Estimates only: a machine-learned model predicted what each named method would give, and no value below is a calculation or measurement. Some random noise has been added.

Here the pair binding strength (energy by which the neutral pair lies below its separate neutral constituents) for the 1NN complex of Fe at an interstitial site with a vacancy left by a missing Si atom in orthorhombic Si2N2O is given by ML-HSE06 as about 10.1 eV.
Going by ML-HSE06, the binding energy for one Ba atom in place of a host Si atom paired with Al on the Zr sublattice at nearest-neighbour distance in ZrSiO4 (remark: all defects neutral) should be 1.1 eV.
For the 1NN complex of interstitial Pt with an extra Pd atom between lattice sites in zinc-blende GaAs, the association energy (energy released on pairing, with all species neutral) at the ML-HSE06 level of theory is 0.93 eV.
The ML-HSE06 neutral-pair binding energy for a vacant P site and Cd substituting for In in adjacent positions in the zinc-blende InP lattice is 1.7 eV.
For O substituting for Te with a vacancy left by a missing Cd atom as its nearest neighbour in zinc-blende CdTe, ML-HSE06 gives the defect binding energy (pair and separate parts all uncharged, positive means bound) as -0.2 eV.
Our ML-HSE06 estimate of the binding energy for hafnon, HfSiO4 containing interstitial O and a single Sc interstitial as nearest neighbours (remark: all defects neutral) is 5.6 eV.
